Estimates from a network trained on simulations for known or invented materials.

Calculations on BaCa₂H₆In₂O₁₈P₆ (No. 2) with ML-HSE06 yield a predicted band gap of 6.49 eV. With ML-HSE06, we obtain for Ag₃O₂Zn (No. 11) a predicted band gap of 0.00 eV. Calculations on Cl₂Mg₂O (No. 79) with ML-HSE06 yield a predicted band gap of 6.10 eV. Calculations on sodium monouranate (Na₂UO₄) (No. 148) with ML-HSE06 yield a predicted band gap of 4.09 eV. With ML-HSE06, we obtain for CsSbTe₂ (No. 160) a predicted band gap of 1.08 eV. Calculations on BiK₃O₆Sr₂ (No. 12) with ML-HSE06 yield a predicted band gap of 3.12 eV. Calculations on C₈H₁₁Cl₂NPtSe (No. 2) with ML-HSE06 yield a predicted band gap of 3.63 eV. With ML-HSE06, we obtain for yttrium niobate (YNbO₄) (No. 13) a predicted band gap of 4.99 eV. Calculations on Li₃Rh₃S₄Se₂ (No. 63) with ML-GW (G0W0 from r2SCAN) yield a predicted band gap of 1.38 eV. Calculations on AgBiS₄Zr (No. 3) with ML-HSE06 yield a predicted band gap of 1.59 eV. Calculations on InO₃V (No. 161) with ML-G0W0 with spin-orbit coupling yield a predicted band gap of 1.56 eV. With ML-HSE06, we obtain for AgGdSe₄SrTe₂ (No. 12) a predicted band gap of 0.69 eV. Calculations on BiCd₄Nb₂O₁₂Ti (No. 1) with ML-HSE06 yield a predicted band gap of 1.44 eV. Calculations on Ca₂INbO₄ (No. 57) with ML-DD-r2SCANH with spin-orbit coupling yield a predicted band gap of 4.93 eV. Calculations on Ag₂GeMgTe₄ (No. 82) with ML-HSE06 yield a predicted band gap of 1.10 eV. With ML-HSE06, we obtain for Al₆GeMg₃N₁₆SiZn₈ (No. 156) a predicted band gap of 2.49 eV. Calculations on BFeHg₂S₄ (No. 121) with ML-G0W0 with spin-orbit coupling yield a predicted band gap of 0.97 eV. With ML-HSE06, we obtain for Hg₃Sb₂Te₄ (No. 44) a predicted band gap of 0.11 eV. With ML-HSE06, we obtain for GdIn₂LuMg₂O₈ (No. 31) a predicted band gap of 4.05 eV. With ML-HSE06, we obtain for Ga3TiO6 (Cmcm) a predicted band gap of 2.04 eV. With ML-HSE06, we obtain for InNa₂NiSn₄ (No. 4) a predicted band gap of 0.00 eV. Calculations on O₇Tl₂U₂ (No. 74) with ML-HSE06 yield a predicted band gap of 2.85 eV. Calculations on Gd₃S₄ScTe₂ (No. 71) with ML-HSE06+D3 yield a predicted band gap of 1.76 eV. Calculations on Ga₁₂GeSe₅Si (No. 148) with ML-HSE06+D3 yield a predicted band gap of 0.37 eV. Calculations on ordered NaTa₀.₅Nb₀.₅O₂ (No. 115) with ML-HSE06 yield a predicted band gap of 1.54 eV. Calculations on CuGaSTe (No. 9) with ML-HSE06 yield a predicted band gap of 1.69 eV. Calculations on BeTe₂Zn (No. 115) with ML-HSE06 yield a predicted band gap of 2.53 eV. With ML-HSE06, we obtain for La8Te2SeSO8 (P-3m1) a predicted band gap of 2.05 eV. Calculations on C₇H₆NNaO₃S₂ (No. 19) with ML-HSE06 yield a predicted band gap of 3.49 eV. Calculations on NP₃Sr₆ (No. 148) with ML-HSE06 yield a predicted band gap of 1.46 eV. With ML-HSE06, we obtain for CuO₆ScSr₂ (No. 123) a predicted band gap of 0.00 eV. Calculations on Cr₂Fe₃N₆O₂₄Te (No. 146) with ML-HSE06 yield a predicted band gap of 2.60 eV.